One useful number: Cu$_{0.05}$Mn$_{0.95}$ has an ML-estimated tensile modulus of 199 GPa. In Fe$_{1.88}$Ru$_{0.12}$P the ML-estimated Young's modulus is 260 GPa at room temperature.